Within ML-HSE06 + SOC, the junction between Hg0.1875Mg0.8125S0.4375Se0.1875Te0.375 and CdS0.5625Se0.4375, (110) orientation, at the in-plane lattice constant of GaAs0.4375Sb0.5625 (remark: this method failed a lab check) is found to have a valence-band edge of the first layer above that of the second layer of 0.35 eV.
Within ML-HSE06 + SOC, the junction between In0.25Ga0.75As and Sn, (001) orientation, at the in-plane lattice constant of Ge (remark: this method failed a lab check) is found to have a valence-band edge of the first layer above that of the second layer of -0.56 eV.
the junction between AlAs0.5P0.5 and In0.5625Ga0.4375As0.25P0.75, (001) orientation, at the in-plane lattice constant of AlAs0.5P0.5 was studied in ML-HSE06 + SOC (remark: this method failed a lab check), where its valence-band edge of the first layer above that of the second layer equals -0.61 eV.
the junction between InAs and In0.6875Al0.3125As0.875Sb0.125, (001) orientation, at the in-plane lattice constant of InAs was studied in ML-HSE06 + SOC (remark: this method failed a lab check), where its valence-band edge of the first layer above that of the second layer equals -0.03 eV.
the junction between In0.625Al0.375P and Al0.4375Ga0.5625As, (001) orientation, at the in-plane lattice constant of GaAs0.75P0.25 was studied in ML-HSE06 + SOC (remark: this method failed a lab check), where its valence-band edge of the first layer above that of the second layer equals -0.38 eV.
Within ML-HSE06 + SOC, the junction between In0.5625Ga0.4375P and Al0.125Ga0.875As0.4375P0.5625, (001) orientation, at the in-plane lattice constant of In0.625Al0.375As (remark: this method failed a lab check) is found to have a valence-band edge of the first layer above that of the second layer of -0.27 eV.
the junction between CdS0.0625Se0.9375 and MgS0.125Se0.3125Te0.5625, (001) orientation, at the in-plane lattice constant of InAs was studied in ML-HSE06 + SOC (remark: this method failed a lab check), where its valence-band edge of the first layer above that of the second layer equals -0.07 eV.
the junction between In0.4375Al0.5625As0.75Sb0.25 and In0.0625Al0.9375As, (110) orientation, at the in-plane lattice constant of InP was studied in ML-HSE06 + SOC (remark: this method failed a lab check), where its valence-band edge of the first layer above that of the second layer equals 0.46 eV.
Within ML-HSE06 + SOC, the junction between AlP and In0.125Al0.875As0.8125P0.1875, (001) orientation, at the in-plane lattice constant of GaAs (remark: this method failed a lab check) is found to have a valence-band edge of the first layer above that of the second layer of -0.38 eV.
Within ML-HSE06 + SOC, the junction between GaAs and Zn0.1875Mg0.8125S, (001) orientation, at the in-plane lattice constant of GaAs0.5Sb0.5 (remark: this method failed a lab check) is found to have a valence-band edge of the first layer above that of the second layer of 2.20 eV.
Within ML-HSE06 + SOC, GaN/Mg0.125Cd0.1875Zn0.6875O on GaN(10−10) (remark: this method failed a lab check) is found to have a valence-band edge of the first layer above that of the second layer of -0.02 eV.
Within ML-HSE06 + SOC, In0.3125Ga0.6875As0.375Sb0.625/In0.625Al0.375As on AlSb(001) (remark: this method failed a lab check) is found to have a valence-band edge of the first layer above that of the second layer of 0.49 eV.
Within ML-HSE06 + SOC, the junction between In0.625Al0.375As and In0.875Al0.125As, (001) orientation, at the in-plane lattice constant of InAs (remark: this method failed a lab check) is found to have a valence-band edge of the first layer above that of the second layer of -0.03 eV.
Within ML-HSE06 + SOC, the junction between In0.375Ga0.625As0.4375P0.5625 and In0.75Al0.25P, (001) orientation, at the in-plane lattice constant of In0.4375Ga0.5625As (remark: this method failed a lab check) is found to have a valence-band edge of the first layer above that of the second layer of 0.42 eV.
Within ML-HSE06 + SOC, the junction between AlSb and In0.25Al0.75As0.1875Sb0.8125, (001) orientation, at the in-plane lattice constant of GaSb (remark: this method failed a lab check) is found to have a valence-band edge of the first layer above that of the second layer of -0.05 eV.
Within ML-HSE06 + SOC, the junction between In0.75Ga0.25As and Hg0.125Mg0.875S, (110) orientation, at the in-plane lattice constant of InP (remark: this method failed a lab check) is found to have a valence-band edge of the first layer above that of the second layer of 1.92 eV.
Within ML-HSE06 + SOC, the junction between In0.125Al0.1875Ga0.6875P and Ge0.875Sn0.125, (001) orientation, at the in-plane lattice constant of GaAs (remark: this method failed a lab check) is found to have a valence-band edge of the first layer above that of the second layer of -1.27 eV.
the junction between InSb and In0.875Al0.125As0.5625Sb0.4375, (001) orientation, at the in-plane lattice constant of InSb was studied in ML-HSE06 + SOC (remark: this method failed a lab check), where its valence-band edge of the first layer above that of the second layer equals 0.07 eV.
Within ML-HSE06 + SOC, the junction between In0.25Al0.75As and Hg0.625Cd0.375S, (110) orientation, at the in-plane lattice constant of InP (remark: this method failed a lab check) is found to have a valence-band edge of the first layer above that of the second layer of 0.52 eV.
the junction between GaP0.375Sb0.625 and Al0.875Ga0.125As0.1875P0.8125, (110) orientation, at the in-plane lattice constant of AlP0.625Sb0.375 was studied in ML-HSE06 + SOC (remark: this method failed a lab check), where its valence-band edge of the first layer above that of the second layer equals 1.24 eV.
Within ML-HSE06 + SOC, the junction between CdTe and Hg0.375Cd0.625S0.3125Te0.6875, (001) orientation, at the in-plane lattice constant of CdTe (remark: this method failed a lab check) is found to have a valence-band edge of the first layer above that of the second layer of -0.10 eV.
Within ML-HSE06 + SOC, In0.1875Al0.125Ga0.6875As0.875Sb0.125/In0.3125Al0.6875P on Al0.3125Ga0.6875P(001) (remark: this method failed a lab check) is found to have a valence-band edge of the first layer above that of the second layer of 1.20 eV.
In0.75Ga0.25Sb/InSb on CdTe(001) was studied in ML-HSE06 + SOC (remark: this method failed a lab check), where its valence-band edge of the first layer above that of the second layer equals -0.02 eV.
Within ML-HSE06 + SOC, the junction between In0.125Ga0.875As and Ge, (110) orientation, at the in-plane lattice constant of Al0.625Ga0.375As (remark: this method failed a lab check) is found to have a valence-band edge of the first layer above that of the second layer of -0.52 eV.